Estimates, from a fitted model

Columns: ML-estimated a-axis lattice constant [Å]; ML-estimated thermal conductivity [W/m·K]; ML-estimated shear modulus G [GPa]
Tl4TeN2O6 (space group P2_13), 9.92 0.71 11
LiTlO2 (space group R-3m), 3.711 3.49 35
Ru5In (space group R32), 4.011 24.4 110
Co3PN4O (space group I4/mcm), 6.306 9.5 74
PrAuSi (space group P-62m), 4.442 7.6 42
Ba0.6Sr0.4ZrSi3O9 (space group P-6c2), 7.55 2.33 53
CoBi (space group P6_3/mmc), 3.903 17.4 56
K2SiCl6 (space group Fm-3m), 10.24 0.95 7.3
CaMg3Ti4O12 (space group Im-3), 6.52 3.04 110
Y2CoIr8 (space group P4/mmm), 4.872 15.3 100
Sc5Ge5B2 (space group F-43m), 7.99 15.1 68
RbCd4P3 (space group P4/mmm), 4.325 1.71 19
Ca5Ta4O15 (space group P-3m1), 5.806 1.95 72
Ba2MnBrO2 (space group R-3m), 4.357 1.59 24
K3Mo3Ge2O13 (space group P-62c), 10.00 2.08 27
PrNi2P2 (space group I4/mmm), 3.923 18.7 75